Machine-learning estimates, not calculations

estimated HSE06 predicts that Be at an Al site next to a N atom at an interstitial site in wurtzite AlN (remark: shallow levels aren't counted) has a +2/+1 charge-state transition energy above the VBM of 1 eV.

ML-predicted HSE06 gives a nearest-neighbor pair of a manganese atom occupying a carbon site and aluminum in place of one silicon atom in 4H-SiC (space group P63mc) (remark: shallow levels aren't counted) a -1/-2 ionization level above the VBM of 2.9 eV.

ML-predicted HSE06 predicts that an interstitial N atom in the first coordination shell of the Fe interstitial in monoclinic HfO2 (remark: shallow levels aren't counted) has a location of ε(+5/+4) above the valence band edge of 1.22 eV.